crystal; space group; theory; remark; result
orthorhombic Ti4CoIr; #31; ML-r²SCAN; probably metallic, and in good metals electrons carry most of the heat; minimum lattice thermal conductivity 1.0 W/(m K)
tetragonal Ba4Sr4LaScIn5Ge5; #123; ML-r²SCAN; -; opaque-surface solar absorptance α_sol 47 %